Machine-learning estimates, not calculations

Q: What does estimated HSE06 give for a complex of C at an O site and Mn at an Al site in theta-Al2O3 (remark: shallow levels aren't counted)?
A: The thermodynamic charge transition level (+2/+1) from the valence band is 2.4 eV.

Task: estimate the ML-predicted HSE06 result for Nb on Si's site next to Zn on Si's site in β-Si3N4 (remark: shallow levels aren't counted).
Answer: transition level above valence band (0/-1) 0.86 eV

Task: estimate the surrogate HSE06 result for the first-neighbour pair formed by one B atom in place of a host Hf atom and the Be-on-Hf substitution in monoclinic HfO2 [P21/c] (remark: shallow levels aren't counted).
Answer: (0/-1) level measured from the valence band maximum 1.29 eV

Task: estimate the ML-predicted HSE06 result for a P vacancy beside Nb replacing an In atom in zinc-blende InP (remark: shallow levels aren't counted).
Answer: 0/-1 charge-state transition energy above the VBM 1.17 eV

Task: estimate the ML-estimated HSE06 result for the S_Si-Sn_C pair in 4H-SiC [P63mc] (remark: shallow levels aren't counted).
Answer: thermodynamic +2/+1 level above the valence band 1.85 eV

Task: estimate the surrogate HSE06 result for a V_Si vacancy beside N replacing an O atom in quartz (SiO2) [P3221] (remark: shallow levels aren't counted).
Answer: transition level for +1/0 relative to the VBM 2.85 eV

Q: What does ML-predicted HSE06 give for a nearest-neighbor pair of B at a Mg site and As substituting for O in rock-salt MgO (remark: shallow levels aren't counted)?
A: The ε(+1/0) − E_V is 2.35 eV.

Q: What does ML-HSE06 give for substitutional S on the O site and the Al_Y substitutional defect side by side in cubic Y2O3 [Ia-3] (remark: shallow levels aren't counted)?
A: The location of ε(+2/0) above the valence band edge is 1.97 eV.

Task: estimate the estimated HSE06 result for Ti occupying one Cd site and Mg substituting for Cd side by side in zinc-blende CdTe [F-43m] (remark: shallow levels aren't counted).
Answer: +1/0 level, VBM-referenced 0.84 eV

Task: estimate the ML-predicted HSE06 hybrid DFT result for a complex of Ti incorporated on the W sublattice and a vanadium interstitial in tungstenite (tungsten(IV) sulfide) [P6_3/mmc] (remark: shallow levels aren't counted).
Answer: charge-state transition level (+/0) referenced to the VBM 0.03 eV

Task: estimate the surrogate HSE06 result for Cu on Sn's site next to In on Sn's site in rutile SnO2 [P42/mnm] (remark: shallow levels aren't counted).
Answer: -2/-3 ionization level above the VBM 2.05 eV

Q: What does ML-predicted HSE06 give for the Fe_Ge-O_i complex in quartz-type GeO2 (remark: shallow levels aren't counted)?
A: The transition level above valence band (+1/0) is 1.57 eV.